Estimated by a model fitted to DFT

We ran ML-predicted r2SCAN+rVV10 on tetragonal CoPt(001)/monoclinic hafnium tritelluride (001) and found that its work of separation is 1.86 J/m².